Rough figures, taken from calculations and perturbed at random

Crystal  Space group  System  Method  Remark  Result
HfO2  Pca21  Al in place of one Hf atom  approximate HSE06  the host may rearrange around Al_Hf(+1)  transition level above valence band (+1/0) 0.37 eV
Hf0.5Zr0.5O2 in hafnia's polar orthorhombic form, with Hf and Zr in alternate (001) planes  -  F-on-O substitution and C on the O sublattice on neighbouring sites  approximate HSE06  -  +1/-1 charge-state transition energy above the VBM 2.99 eV